Surrogate-model predictions

When HfS2(0001) (P-3m1)/BaCO3(001) (Pnma) is calculated with ML-predicted r²SCAN+rVV10, the work of interfacial separation is 0.29 J m⁻².

When Hf2Si(001) (I4/mcm)/LiGa(100) (Fd-3m) is calculated with ML-predicted r²SCAN+rVV10, the work of interfacial separation is 2.89 J m⁻².

When P-1 HfZrO4(110) [baddeleyite (110)] on P21/c ZrO2(110) is calculated with ML-predicted r²SCAN+rVV10, the work of interfacial separation is 3.5 J m⁻².

We ran ML-predicted r²SCAN+rVV10 on Ni3Sn4(001) (C2/m)/WSe2(0001) (P6_3/mmc) (remark: this method failed a lab check: work of separation) and found that its work of interfacial separation is 0.59 J m⁻².

We ran ML-predicted r²SCAN+rVV10 on Fm-3m Pd(111) on Pnma SrRuO3(100) and found that its work of interfacial separation is 2.35 J m⁻².

When P6222 TaGe2(10-11) on Pna21 ZnSiN2(010) is calculated with ML-predicted r²SCAN+rVV10 (remark: this method failed a lab check: work of separation), the work of interfacial separation is 2.05 J m⁻².

We ran ML-predicted r²SCAN+rVV10 on Zr3Te(101) (I-4)/Sc3InN(111) (Pm-3m) and found that its work of interfacial separation is 2.4 J m⁻².

We ran ML-predicted r²SCAN+rVV10 on ScB12(110) (Fm-3m)/YZn(100) (Pm-3m) and found that its work of interfacial separation is 4.09 J m⁻².

We ran ML-predicted r²SCAN+rVV10 on NbAs(103) (I4_1md)/YB2(11-20) (P6/mmm) and found that its work of interfacial separation is 2.1 J m⁻².

We ran ML-predicted r²SCAN+rVV10 on Pm-3m HfRu(110) on Pm-3m RbCaF3(100) (remark: this method failed a lab check: work of separation) and found that its work of interfacial separation is 1.16 J m⁻².

We ran ML-predicted r²SCAN+rVV10 on TiSi2(010) (Cmcm)/Cu3TaSe4(100) (P-43m) (remark: this method failed a lab check: work of separation) and found that its work of interfacial separation is 1.41 J m⁻².

We ran ML-predicted r²SCAN+rVV10 on LaScO3(100) (Pnma)/CsPbCl3(110) (Pm-3m) and found that its work of interfacial separation is 0.72 J m⁻².

When Ti(0001) (P6_3/mmc)/6H SiC(0001)A is calculated with ML-predicted r²SCAN+rVV10 (remark: this method failed a lab check: work of separation), the work of interfacial separation is 5.39 J m⁻².

When Pnma BaSi2O5(100) on Fm-3m Li3Sb(111) is calculated with ML-predicted r²SCAN+rVV10, the work of interfacial separation is 0.92 J m⁻².

When R-3m PdCoO2(01-12) on Fd-3m LuIr2(111) is calculated with ML-predicted r²SCAN+rVV10, the work of interfacial separation is 3.19 J m⁻².

We ran ML-predicted r²SCAN+rVV10 on P-3m1 Zr5Te6(11-20) on Fm-3m Th(100) and found that its work of interfacial separation is 1.99 J m⁻².

We ran ML-predicted r²SCAN+rVV10 on Au(111) (Fm-3m)/HfW2(111) (Fd-3m) and found that its work of interfacial separation is 4.36 J m⁻².

We ran ML-predicted r²SCAN+rVV10 on C2/m Ni3Sn4(100) on Pm-3m BaMoO3(100) and found that its work of interfacial separation is 1.92 J m⁻².

When CrB(021) (Cmcm)/MoP2(021) (Cmc2_1) is calculated with ML-predicted r²SCAN+rVV10, the work of interfacial separation is 4.05 J m⁻².

When Fm-3m Au(111) on I41md TaAs(101) is calculated with ML-predicted r²SCAN+rVV10, the work of interfacial separation is 2.51 J m⁻².

When FePd(101) (P4/mmm)/NaN3(11-20) (R-3m) is calculated with ML-predicted r²SCAN+rVV10 (remark: this method failed a lab check: work of separation), the work of interfacial separation is 0.64 J m⁻².

When SiO2(001) (P4_12_12)/BiOI(001) (P4/nmm) is calculated with ML-predicted r²SCAN+rVV10, the work of interfacial separation is 0.21 J m⁻².

We ran ML-predicted r²SCAN+rVV10 on a Pb(111)/Al-ended 211 MAX-type Ta2AlC(0001) stack (remark: this method has passed no lab check, and failed one on pairs that react) and found that its work of separation (WoS) is 1.58 J m⁻².

We ran ML-predicted r²SCAN+rVV10 on Pt3Ge(101) (I4/mcm)/V(111) (Im-3m) and found that its work of interfacial separation is 5.25 J m⁻².

When ZrSiS(001) (P4/nmm)/Ir(100) (Fm-3m) is calculated with ML-predicted r²SCAN+rVV10, the work of interfacial separation is 2.5 J m⁻².

We ran ML-predicted r²SCAN+rVV10 on CoGe(110) (C2/m)/ZrSi2(021) (Cmcm) and found that its work of interfacial separation is 3.64 J m⁻².

When Im-3m Mo(100) on P6/mmm LaGa2(10-11) is calculated with ML-predicted r²SCAN+rVV10, the work of interfacial separation is 3.1 J m⁻².

When I4/m Ba2CaWO6(110) on F-43m GaSb(100) is calculated with ML-predicted r²SCAN+rVV10, the work of interfacial separation is 1.36 J m⁻².

When Pd4S(100) (P-42_1c)/Ti3Ge(101) (I-4) is calculated with ML-predicted r²SCAN+rVV10, the work of interfacial separation is 4.56 J m⁻².

We ran ML-predicted r²SCAN+rVV10 on Hf(10-11) (P6_3/mmc)/NbIr(100) (P4/mmm) and found that its work of interfacial separation is 5.8 J m⁻².

We ran ML-predicted r²SCAN+rVV10 on Ti3O(0001) (P-31c)/Pb(100) (Fm-3m) and found that its work of interfacial separation is 2.3 J m⁻².

When MnIr(112) (P4/mmm)/TiRe(111) (Pm-3m) is calculated with ML-predicted r²SCAN+rVV10, the work of interfacial separation is 5.2 J m⁻².